Machine-learning estimates for real and hypothetical materials (not first-principles results)

Calculations on a Ba3Au/a-Al2O3 stack with ML-DFT-r2SCAN (remark: a learned potential made the glass; this method failed a lab check) yield an effective metal work function of 3.3 eV.
With ML-DFT-r2SCAN, we obtain for an Al3V/a-HfO2 stack (remark: a learned potential made the glass; this method failed a lab check) an effective metal work function of 3.5 eV.